Properties predicted by machine learning for possibly hypothetical materials.

At the ML-DFT (r2SCAN) level, a neutral Pt vacancy in Pt5InAl [P4/mmm] (Pt-rich) shows a Δμ_tot of 0.00 μB.
According to ML-DFT (r2SCAN), a neutral N vacancy in ScMn2GeN [Cmcm] (N-rich) has a Δμ_tot of 0.03 μB.
At the ML-DFT (r2SCAN) level, a neutral Pb vacancy in Ta5CuPb3 [P63/mcm] (Pb-rich) shows a Δμ_tot of 0.00 μB.
According to ML-DFT (r2SCAN), the neutral calcium vacancy in CaV4O11 [#182] (Ca-rich conditions) has a Δμ_tot of -0.01 μB.
According to ML-DFT (r2SCAN), a neutral Mg vacancy in Mg6Sc3PdRh7 [P-3m1] (Mg-rich) has a Δμ_tot of 0.00 μB.
According to ML-DFT (r2SCAN), the neutral titanium vacancy in Cs2Ti2BeO6 [#6] (Ti-rich conditions) has a Δμ_tot of 0.96 μB.
At the ML-DFT (r2SCAN) level, the neutral magnesium vacancy in Sc4Mg7Ge6 [#229] (Mg-rich conditions) shows a Δμ_tot of -0.08 μB.
At the ML-DFT (r2SCAN) level, the neutral selenium vacancy in Se2In3 [#164] (Se-rich conditions) shows a Δμ_tot of 0.01 μB.
According to ML-DFT (r2SCAN), the neutral copper vacancy in Sc4Cu7Ge6 [#229] (Cu-rich conditions) has a Δμ_tot of -0.01 μB.
According to ML-DFT (r2SCAN), the neutral zirconium vacancy in CeZr3O8 [#1] (Zr-rich conditions) has a Δμ_tot of 0.01 μB.
According to ML-DFT (r2SCAN), the neutral indium vacancy in NbIn2 [#191] (In-rich conditions) has a Δμ_tot of 0.00 μB.
According to ML-DFT (r2SCAN), the neutral oxygen vacancy in Sr2BiIrO6 [#148] (O-rich conditions) has a Δμ_tot of 0.03 μB.
According to ML-DFT (r2SCAN), the neutral praseodymium vacancy in Pr3TbO6 [#148] (Pr-rich conditions) (remark: 4f moments left out) has a Δμ_tot of 1.04 μB.
At the ML-r2SCAN+rVV10 level, a neutral Tl vacancy in TlSnP [P4/nmm] (Tl-rich) shows a Δμ_tot of 0.00 μB.
According to ML-DFT (r2SCAN), the neutral hafnium vacancy in hafnium monosilicide [#63] (Hf-rich conditions) has a Δμ_tot of 0.00 μB.
According to ML-DFT (r2SCAN), the neutral rubidium vacancy in RbTiO3 [#12] (Rb-rich conditions) has a Δμ_tot of 0.99 μB.
According to ML-DFT (r2SCAN), the neutral magnesium vacancy in MgV2S6 [#12] (Mg-rich conditions) has a Δμ_tot of -0.06 μB.
At the ML-DFT (r2SCAN) level, a neutral Rh vacancy in LaNiRhSn2 [P4/nmm] (Rh-rich) shows a Δμ_tot of 0.00 μB.
At the ML-DFT (r2SCAN) level, the neutral oxygen vacancy in AgIrO4 [#2] (O-rich conditions) shows a Δμ_tot of 0.03 μB.
At the ML-r2SCAN+U level, the neutral potassium vacancy in KMn5(SeO3)6 [#15] (K-rich conditions) shows a Δμ_tot of -0.88 μB.
At the ML-DFT (r2SCAN) level, the neutral nitrogen vacancy in Ti3NbN4 [#221] (N-rich conditions) shows a Δμ_tot of 0.00 μB.
According to ML-DFT (r2SCAN), a neutral Nb vacancy in Ti4NbC4 [I4/m] (Nb-rich) has a Δμ_tot of 0.00 μB.
At the ML-DFT (r2SCAN) level, the neutral gallium vacancy in SrNbGa3 [#63] (Ga-rich conditions) shows a Δμ_tot of 0.00 μB.
At the ML-DFT (r2SCAN) level, the neutral nickel vacancy in NdNiGe [#62] (Ni-rich conditions) (remark: 4f moments left out) shows a Δμ_tot of 0.00 μB.
According to ML-DFT (r2SCAN), the neutral silver vacancy in RhAgGe [#189] (Ag-rich conditions) has a Δμ_tot of -0.01 μB.
According to ML-DFT (r2SCAN), the neutral magnesium vacancy in MgTeO4 [#15] (Mg-rich conditions) has a Δμ_tot of 1.49 μB.
At the ML-DFT (r2SCAN) level, the neutral magnesium vacancy in Cu2MgSiS4 [#31] (Mg-rich conditions) shows a Δμ_tot of 0.02 μB.
At the ML-DFT (r2SCAN) level, the neutral zinc vacancy in ordered Mg0.5Zn0.5 [#227] (Zn-rich conditions) shows a Δμ_tot of 0.00 μB.
At the ML-r2SCAN+rVV10 level, the neutral palladium vacancy in Pb7SnPd8 [#225] (Pd-rich conditions) shows a Δμ_tot of 0.00 μB.
According to ML-DFT (r2SCAN), a neutral Te vacancy in K2Sc2ZrTe6 [C2/m] (Te-rich) has a Δμ_tot of -0.01 μB.
At the ML-DFT (r2SCAN) level, a neutral Gd vacancy in GdCu2Ga [Fm-3m] (Gd-rich) shows a Δμ_tot of 4.74 μB.
According to ML-DFT (r2SCAN), the neutral oxygen vacancy in Zr15TaO32 [#1] (O-rich conditions) has a Δμ_tot of 0.00 μB.